Estimated by a model fitted to DFT

When Fm-3m HoTe(100) on P63/mmc Ti(10-10) is calculated with estimated r²SCAN+rVV10, the work of separation is 2.17 J/m².

When the In(101)/LaInO3(001) interface is calculated with estimated r²SCAN+rVV10 (remark: this method failed a lab check: a work of adhesion's change between two substrates), the work of separation is 0.9 J/m².

When a film of M'-GdTaO4(001) on rhombohedral KYS2(10-14) is calculated with estimated r²SCAN+rVV10, the work of separation is 0.7 J/m².

When a film of cubic La(100) on tetragonal Mo2B(211) is calculated with estimated r²SCAN+rVV10, the work of separation is 3.16 J/m².

When I4/mmm TiH2(112) on Fd-3m La2Zr2O7(110) is calculated with estimated r²SCAN+rVV10 (remark: this method failed a lab check: work of separation), the work of separation is 1.05 J/m².

We ran estimated r²SCAN+rVV10 on a film of bcc W(100) on hexagonal Ti(10-11) and found that its work of separation is 5.87 J/m².

We ran estimated r²SCAN+rVV10 on the Y(0001)/corundum-type Al2O3(01−12) interface (remark: this method failed a lab check: a work of adhesion's change between two substrates) and found that its work of separation is 1.82 J/m².

We ran estimated r²SCAN+rVV10 on a film of hexagonal Zr5Si3(10-10) on tetragonal CoPt(100) and found that its work of separation is 4.67 J/m².

We ran estimated r²SCAN+rVV10 on a film of hexagonal Al5C3N(0001) on orthorhombic FeP2(101) and found that its work of separation is 1.27 J/m².

We ran estimated r²SCAN+rVV10 on a film of trigonal GeO2(10-10) on hexagonal K3P(0001) and found that its work of separation is 1.54 J/m².

When a film of rock-salt TbAs(100) on orthorhombic PdSi(011) is calculated with estimated r²SCAN+rVV10, the work of separation is 1.43 J/m².

When a film of β-W(110) on orthorhombic ScAlO3(100) is calculated with estimated r²SCAN+rVV10 (remark: this method failed a lab check: work of separation), the work of separation is 2.63 J/m².

We ran estimated r²SCAN+rVV10 on a film of tetragonal PrOCl(001) on half-Heusler YNiSb(100) and found that its work of separation is 0.55 J/m².

We ran estimated r²SCAN+rVV10 on a film of AlB2-type YSi2(10-11) on trigonal Ni2In3(0001) and found that its work of separation is 1.72 J/m².

When a film of hexagonal FeSn(20-21) on orthorhombic TiGe2(111) is calculated with estimated r²SCAN+rVV10, the work of separation is 2.24 J/m².

When a film of cubic Pd3Sn(110) on orthorhombic Sr3GeO(100) is calculated with estimated r²SCAN+rVV10 (remark: this method failed a lab check: work of separation), the work of separation is 2.27 J/m².